Surrogate-model predictions

Within ML-estimated DFT-HSE06, the Zr–Li complex (Zr(Ca)–Li(i)) in CaF2 (Fm-3m) (remark: shallow levels aren't counted) is found to have a transition level ε(+3/+2) measured down from the CBM of 3.31 eV.